Machine-learning estimates, not calculations

When interstitial Ag, q = 0 in zircon, ZrSiO4 is calculated with surrogate r2SCAN, the diffusion barrier is 0.06 eV. We ran ML-estimated HSE06 on a nearest-neighbor pair of a F atom at an interstitial site and Ta on the Zn site in wurtzite ZnO in P63mc and found that its binding energy evaluated at mid-gap is 1.58 eV. We ran ML-predicted HSE06 on one Y atom in place of a host Ga atom and substitutional Ti on the Ga site on neighbouring sites in β-Ga2O3 (remark: shallow levels aren't counted) and found that its transition level for +1/0 relative to the VBM is 3.62 eV. When the Cl_N-Mn_Al pair in wurtzite AlN is calculated with surrogate HSE06 (remark: shallow levels aren't counted), the location of ε(+2/+1) above the valence band edge is 1.14 eV. We ran ML-r2SCAN on interstitially diffusing As [+1] in TiO2 (anatase) and found that its migration barrier is 1.06 eV. We ran ML-predicted HSE06 on a Li_i interstitial beside As at a S site in molybdenite (MoS2) in P63/mmc and found that its binding energy for E_F pinned at the conduction band's bottom is 0.54 eV. We ran ML-HSE06 on rhenium at a beryllium site beside hafnium replacing a beryllium atom in bromellite (BeO) (remark: shallow levels aren't counted) and found that its energy of the +5/+4 transition above the valence band top is 1 eV. When a complex of a magnesium atom occupying a gallium site and tantalum at a gallium site in zinc-blende GaP is calculated with surrogate HSE06 (remark: shallow levels aren't counted), the thermodynamic 0/-1 level above the valence band is 1.65 eV.